According to ML-r2SCAN+rVV10, amorphous Fe48B31Si21 oxynitride with 36% N (remark: a learned potential made the glass) has a ΔE_form of -1.75 eV per atom.

According to ML-r2SCAN+rVV10, Sn21.7Al9.3Ga4.6O64.3 glass (remark: a learned potential made the glass) has a ΔE_form of -2.10 eV per atom.

At the ML-r2SCAN+rVV10 level, amorphous La63Ta37 oxide (remark: a learned potential made the glass) shows a ΔE_form of -3.55 eV per atom.

At the ML-r2SCAN+rVV10 level, Zr19.1Si9Sr7Hf3.9O41.5N19.5 glass (remark: a learned potential made the glass) shows a ΔE_form of -2.80 eV per atom.

According to ML-r2SCAN+rVV10, Al22.5Nb7.9Ti5.4O64.2 glass (remark: a learned potential made the glass) has a ΔE_form of -3.14 eV per atom.

At the ML-r2SCAN+rVV10 level, amorphous In80Fe20 oxide (remark: a learned potential made the glass) shows a ΔE_form of -1.83 eV per atom.

At the ML-r2SCAN+rVV10 level, Ti28.7Zr3.7Hf3Al1.9O40.8N21.9 glass (remark: a learned potential made the glass) shows a ΔE_form of -2.70 eV per atom.

According to ML-r2SCAN+rVV10, chromium-selenium-sulfur glass (21 at.% Cr, 48 at.% Se and 31 at.% S) (remark: a learned potential made the glass) has a ΔE_form of -0.27 eV per atom.

According to ML-r2SCAN+rVV10, amorphous Te40Ge7Se53 (remark: a learned potential made the glass) has a ΔE_form of 0.03 eV per atom.

According to ML-r2SCAN+rVV10, SiB1.368C0.263 glass (1.916 g/cm3) (remark: a learned potential made the glass) has a ΔE_form of 0.40 eV per atom.

At the ML-DFT (r2SCAN) level, phosphorus-nitrogen glass (78 at.% P and 22 at.% N) (remark: a learned potential made the glass) shows a ΔE_form of -0.14 eV per atom.

According to ML-r2SCAN+rVV10, amorphous Zr51La25Hf24 oxide (remark: a learned potential made the glass) has a ΔE_form of -3.73 eV per atom.

At the ML-r2SCAN+rVV10 level, SiC1.174 glass (2.301 g/cm3) (remark: a learned potential made the glass) shows a ΔE_form of 0.38 eV per atom.

According to ML-r2SCAN+rVV10, Al22B12.18Si4.32Sr0.79O60.71 glass (remark: a learned potential made the glass) has a ΔE_form of -2.96 eV per atom.

According to ML-r2SCAN+rVV10, La24.7Mg6.4W6.4O62.5 glass (remark: a learned potential made the glass) has a ΔE_form of -3.32 eV per atom.

At the ML-r2SCAN+rVV10 level, Al21.5Ca11B9.7O57.8 glass (remark: a learned potential made the glass) shows a ΔE_form of -3.13 eV per atom.

According to ML-r2SCAN+rVV10, amorphous Zn47Sn33Ge12W8 oxide (remark: a learned potential made the glass) has a ΔE_form of -1.75 eV per atom.

According to ML-r2SCAN+rVV10, germanium-arsenic-selenium glass (10 at.% Ge, 22 at.% As and 68 at.% Se) (remark: a learned potential made the glass) has a ΔE_form of -0.07 eV per atom.

According to ML-r2SCAN+rVV10, Si17.1Ta14O69 glass (remark: a learned potential made the glass) has a ΔE_form of -2.98 eV per atom.

According to ML-r2SCAN+rVV10, antimony-selenium glass (11 at.% Sb and 89 at.% Se) (remark: a learned potential made the glass) has a ΔE_form of 0.04 eV per atom.

At the ML-DFT (r2SCAN) level, amorphous Mo61Fe19Si20 (remark: a learned potential made the glass) shows a ΔE_form of 0.06 eV per atom.

According to ML-r2SCAN+rVV10, Al36.2Y5.6Si1.3O40.4N16.5 glass (remark: a learned potential made the glass) has a ΔE_form of -2.70 eV per atom.

At the ML-DFT (r2SCAN) level, amorphous Fe75B17Co8 (remark: a learned potential made the glass) shows a ΔE_form of 0.04 eV per atom.

At the ML-r2SCAN+rVV10 level, silicon-tellurium-sulfur glass (36 at.% Si, 49 at.% Te and 15 at.% S) (remark: a learned potential made the glass) shows a ΔE_form of -0.10 eV per atom.